compound, symmetry, theory, shear modulus G [GPa]
Bi2SbTe4, "R-3m, rhombohedral", ML-r2SCAN+rVV10, 12.3